Estimated by a model fitted to DFT

Substitutional Si on the Ca sublattice diffusing with a Ca vacancy [-2] in CaF2 (Fm-3m) (fluorite-type) was studied in ML-predicted r2SCAN, where its migration barrier equals 1.64 eV.
Within ML-predicted r2SCAN, Fe_Si–V_Si pair, q = +2 in Si (diamond-cubic) is found to have a migration enthalpy of 1.53 eV.
Mn migration by the vacancy mechanism in Y2O3 (Ia-3) (bixbyite, on Y's site, paired with a vacancy of Y, charge -4) was studied in ML-r2SCAN, where its migration energy equals 2.2 eV.
W_In–V_In pair, q = 0 in In2O3 (Ia-3) (bixbyite) was studied in ML-predicted HSE06, where its diffusion barrier equals 3.27 eV.
W interstitial in the +1 charge state in ZrO2 (monoclinic) was studied in ML-estimated r2SCAN, where its migration barrier equals 2.86 eV.
Within ML-r2SCAN, migration of interstitial Cr in Y3Al5O12 (Ia-3d) (garnet, charge +3) is found to have a diffusion barrier of 1.24 eV.
Within ML-r2SCAN, the Ca interstitial [+2] in CdTe (F-43m) (zinc-blende) is found to have a migration energy of 0.98 eV.
The +1 state of Hf atom at an interstitial site in α-quartz SiO2 was studied in surrogate r2SCAN, where its kinetic barrier to long-range diffusion equals 0.72 eV.
Within ML-r2SCAN, Sn(Zn) diffusing via V(Zn) with charge -2 in ZnO (wurtzite) is found to have a migration barrier of 1.28 eV.
C migration by the vacancy mechanism in BeO (P63mc) (wurtzite, on O's site, paired with a vacancy of O, charge 0) was studied in ML-estimated r2SCAN, where its migration barrier equals 3.31 eV.
Ge on interstitial sites [0] in Cu2O (cuprite) was studied in surrogate r2SCAN, where its migration barrier equals 0.47 eV.
Within estimated HSE06, interstitially diffusing Pt carrying total charge 0 in bixbyite Sc2O3 is found to have a migration barrier of 1.52 eV.
Within estimated HSE06, the 0 state of Co atom at an interstitial site in BN (P63/mmc) (hexagonal) is found to have a diffusion barrier of 0.14 eV.
Within ML-predicted r2SCAN, O(Si) diffusing via V(Si) in NiSi (orthorhombic) is found to have a migration energy of 1.8 eV.
Within ML-HSE06, Te migration by the interstitial mechanism in AlN (P63mc) (wurtzite, charge 0) is found to have a diffusion barrier of 1.35 eV.
The -1 state of H(Si) diffusing via V(Si) in SiC (4H) was studied in ML-predicted r2SCAN, where its migration energy equals 4.4 eV.